Crystal	Symmetry	System	Method	Remark	Result
albite (NaAlSi$_{3}$O$_{8}$)	-	-	ML-DFT-r2SCAN	-	isotopically pure average lattice thermal conductivity at 300 K (r2SCAN, BTE) 2.10 W m⁻¹ K⁻¹
K solute in Ni at 600 K	-	-	ML-DFT-r2SCAN	-	Gibbs energy of GB segregation -2.01 eV
Ca$_{3}$In$_{2}$Si$_{3}$O$_{12}$ garnet	-	Sn-for-In substitution (SnIn)	ML-r²SCAN with HSE06 band edges	further charges may be stable	transition level ε(0/+) measured from the VBM 4.75 eV
rhombohedral Ta$_{3}$TeBr$_{3}$Cl$_{4}$	R$\bar{3}$m	-	ML-r²SCAN+rVV10	-	electron band mass 3.5 mₑ
triclinic Ba$_{5}$Cd$_{2}$Ga$_{2}$As$_{4}$O$_{4}$	P$\bar{1}$	-	ML-DFT-r2SCAN	-	isotopically pure average lattice thermal conductivity at 300 K (r2SCAN, BTE) 1.79 W m⁻¹ K⁻¹
orthorhombic KNaTh$_{2}$Zn$_{2}$Se$_{6}$	Cmcm	-	ML-DD-r²SCANH with spin-orbit coupling	-	predicted bandgap 1.18 eV
interface between K (110) and TaN (110) (rock salt type)	-	-	ML-r²SCAN+rVV10	this method failed a lab check	interfacial work of separation 1.30 J m⁻²
triclinic C$_{15}$H$_{16}$F$_{4}$S	P$\bar{1}$	-	ML-r²SCAN+rVV10	-	valence-band hole effective mass 10.1 mₑ
1L Sb$_{2}$Te$_{3}$ contacted by NiTe$_{2}$	-	-	ML-r²SCAN+rVV10 with HSE06 band edges	this method failed a lab check	Schottky barrier to the conduction band 0.04 eV
Sc4MnGe2O11	C2/m	-	ML-DFT-r2SCAN	-	ε$_{inf}$ 4.31
CaRhBi3	Amm2	neutral Ca vacancy, Ca-rich	ML-r²SCAN+rVV10	-	defect formation enthalpy ΔH$_{f}$ 2.65 eV
interface of Al$_{0.6875}$Ga$_{0.3125}$P with AlAs$_{0.3125}$Sb$_{0.6875}$ on GaAs(001)	-	-	ML-HSE06 + spin-orbit coupling	this method failed a lab check	valence band step from AlAs$_{0.3125}$Sb$_{0.6875}$ to Al$_{0.6875}$Ga$_{0.3125}$P -1.16 eV
amorphous Al–Mg–O (30.5 at.% Al, 11.9 at.% Mg and 57.6 at.% O)	-	-	ML-r²SCAN+rVV10	a learned potential made the glass	energy of formation -3.16 eV per atom
tetragonal LaAlAs$_{2}$	I$\bar{4}$2d	-	ML-DFT-r2SCAN	-	formation energy from the elements -1.03 eV per atom
1L h-BN contacted by Sn (100)	-	-	ML-r²SCAN+rVV10 with HSE06 band edges	this method failed a lab check	Schottky barrier to the conduction band 2.83 eV
rhombohedral V$_{8}$Co(22$\bar{4}$3) surface	R$\bar{3}$	-	ML-DFT-r2SCAN	-	E$_{vac}$ − E$_{F}$ 3.89 eV
AlSb (100) with a Ti$_{2}$AlN (0001) overlayer	-	-	ML-r²SCAN+rVV10 with HSE06 band edges	this method failed a lab check	Schottky barrier to the conduction band 1.07 eV
monoclinic Sn$_{8}$As$_{2}$Se$_{5}$	C2/m	neutral Se vacancy (VSe), Se-rich	ML-DFT-r2SCAN	-	defect formation enthalpy ΔH$_{f}$ 1.74 eV
orthorhombic TiSn$_{5}$O$_{12}$	Cmmm	-	ML-DFT-r2SCAN	-	electron band mass 0.59 mₑ
Sc$_{0.8}$Zr$_{0.2}$O$_{1.6}$/1L MoTe$_{2}$ interface	-	-	ML-r²SCAN with hybrid band edges	a learned potential made the glass; this method failed a lab check	conduction band offset (Sc$_{0.8}$Zr$_{0.2}$O$_{1.6}$ relative to MoTe$_{2}$) 2.13 eV
hexagonal W$_{3}$Se$_{4}$S$_{2}$	P$\bar{6}$m2	-	ML-r²SCAN+rVV10	-	valence-band hole effective mass 0.83 mₑ
orthorhombic BaGeO$_{3}$	-	Fe-for-Ba substitution (FeBa)	ML-r²SCAN with HSE06 band edges	further charges may be stable	transition level ε(-/0) measured from the VBM 4.42 eV
monolayer SnO on NbN(100)	-	-	ML-r²SCAN+rVV10	-	unrelaxed work of adhesion 1.16 J m⁻²
triclinic Si$_{9}$AsP$_{2}$F$_{6}$	P1	-	ML-DD-r²SCANH with spin-orbit coupling	-	predicted bandgap 2.12 eV